Machine-learning estimates, not calculations

Crystal	Symmetry	System	Functional	Remark	Result
Cu2O	Pn-3m	+1 state of Ga atom at an interstitial site, cuprite	estimated r2SCAN	-	migration barrier 0.65 eV
β-Ga2O3	C2/m	vanadium interstitial neighboring a fluorine interstitial	ML-HSE06 hybrid DFT	shallow levels aren't counted	(+2/+3) CTL above the VBM 0.1 eV
Al2O3	C2/m	+2 state of the interstitial Ag atom, θ-phase	ML-estimated r2SCAN	-	migration barrier 0.5 eV
NiSi2	-	Sn_Si–V_Si complex, fluorite-type	ML-estimated r2SCAN	-	long-range migration barrier 1.79 eV
zinc-blende GaAs	F-43m	Cd_Ga substitutional defect in the first coordination shell of As on the Ga sublattice	surrogate HSE06	shallow levels aren't counted	distance of the 0/-1 level below the conduction band 0.25 eV
zinc-blende InP	F-43m	F on P's site next to S on P's site	ML-HSE06	-	binding energy (positive if they attract) (F_P(0) + S_P(+1) → F_P–S_P(+1)) 0.5 eV
silicon	-	first-neighbour pair formed by Cu at an interstitial site and a single Cu interstitial	ML-estimated HSE06	-	binding energy evaluated at mid-gap -0.19 eV
wurtzite GaN	-	Y_Ga substitutional defect and Ge on the Ga sublattice side by side	estimated HSE06	-	binding energy (attraction positive) for Ge_Ga(+1) + Y_Ga(0) → Ge_Ga–Y_Ga(+1) 0.06 eV
TaC	-	vacancy-mediated Si_C (V_C partner), rock-salt	ML-predicted r2SCAN	-	kinetic barrier to long-range diffusion 3.97 eV
beta-Si3N4	-	P_Si-Sn_Si pair	surrogate HSE06	-	binding energy (positive if they attract) (P_Si(-3) + Sn_Si(-2) → P_Si–Sn_Si(-5)) -1.33 eV
monoclinic HfO2	P21/c	beryllium atom occupying a hafnium site next to a La_Hf substitution	ML-HSE06	-	complex binding energy with E_F at mid-gap 0.28 eV
ZrO2	P21/c	migration of interstitial C, monoclinic, charge +2	ML-predicted HSE06	-	migration energy 1.29 eV
zircon-type ZrSiO4	-	W_Si-N_i pair	estimated HSE06	-	binding energy of the -2 complex 1.09 eV
SiGe, ordered as zinc blende (the real alloy is random)	-	complex of phosphorus replacing a germanium atom and a chromium atom at an interstitial site	surrogate HSE06	-	charge-conserving binding energy for P_Ge(+1) + Cr_i(0) → P_Ge–Cr_i(+1) 0.26 eV
zinc-blende GaP	-	Mn on interstitial sites in the +2 charge state	surrogate HSE06	-	hopping barrier for long-range diffusion 0.95 eV
4H-SiC	-	substitutional Y on the C site as a nearest neighbour of substitutional Ge on the Si site	ML-HSE06	shallow levels aren't counted	+3/+2 thermodynamic level below the CBM 2.86 eV